Estimated by a model fitted to DFT

* P63/mmc Os(10-11) on P63/mmc Be(0001): ML-predicted r2SCAN+rVV10 work of separation per unit area 4.89 J/m^2
* film of P6/mmm AlB2(0001) on Pm-3m TiRu(110): ML-predicted r2SCAN+rVV10 work of separation per unit area 4.6 J/m^2
* film of P-3m1 TiSe2(0001) on Fm-3m Li2Te(110): ML-predicted r2SCAN+rVV10 (remark: this method failed a lab check: work of separation) work of separation per unit area 0.3 J/m^2
* Cu3Au(111) on top of scheelite-structured BaWO4(001): ML-predicted r2SCAN+rVV10 (remark: this method failed a lab check: a work of adhesion's change between two substrates) interface separation energy 0.58 J/m^2
* Hf(0001) on top of monoclinic tungsten trioxide-structured WO3(010): ML-predicted r2SCAN+rVV10 (remark: this method failed a lab check: a work of adhesion's change between two substrates) interface separation energy 3.65 J/m^2
* film of Pm-3m LuMg(111) on P6_3mc BeO(0001)A: ML-predicted r2SCAN+rVV10 (remark: this method failed a lab check: work of separation) work of separation per unit area 2.72 J/m^2
* film of Pm-3m BaMoO3(110) on F-43m TbNiSb(110): ML-predicted r2SCAN+rVV10 (remark: this method failed a lab check: work of separation) work of separation per unit area 1.8 J/m^2
* Pm-3m TiRe(100) on P63/mmc WB2(0001): ML-predicted r2SCAN+rVV10 work of separation per unit area 6.31 J/m^2
* P63/mmc Tl(0001) on Pnma BaCO3(100): ML-predicted r2SCAN+rVV10 (remark: this method failed a lab check: work of separation) work of separation per unit area 0.42 J/m^2
* film of P6_3mc Ru7B3(10-10) on P-6m2 MoC(10-10): ML-predicted r2SCAN+rVV10 work of separation per unit area 4.76 J/m^2
* film of I4_1md NbAs(001) on Pm-3m Ti3InN(100): ML-predicted r2SCAN+rVV10 work of separation per unit area 3.88 J/m^2
* film of P4_2/mnm Ti2N(110) on P4/mmm PdHg(110): ML-predicted r2SCAN+rVV10 work of separation per unit area 3.24 J/m^2
* film of Cmcm NbB(001) on P6_222 NbGe2(10-10): ML-predicted r2SCAN+rVV10 work of separation per unit area 3.42 J/m^2
* film of P6_3/mmc Mg(10-10) on P-3m1 CaZn2P2(0001): ML-predicted r2SCAN+rVV10 (remark: this method failed a lab check: work of separation) work of separation per unit area 0.96 J/m^2
* Pm-3m RuAl(110) on Pc Ag2ZnSiS4(010): ML-predicted r2SCAN+rVV10 (remark: this method failed a lab check: work of separation) work of separation per unit area 1.56 J/m^2
* film of R-3c Zr3O(10-11) on P6/mmm ZrB2(11-20): ML-predicted r2SCAN+rVV10 work of separation per unit area 3.9 J/m^2